# Output of a DFT surrogate for materials that may not exist

Crystal & Space group & Method & r2SCAN-calculated average linear thermal expansivity at T = 300 K [×10⁻⁶ K⁻¹] \\
\hline
AuBi$_3$Ca$_4$Rh$_3$Sb$_3$Y$_3$ & P1 & ML-r2SCAN, quasi-harmonic to first order & 12 \\
gadolinium aluminum garnet (Al$_5$Gd$_3$O$_{12}$) & - & ML-r2SCAN, quasi-harmonic to first order & 7 \\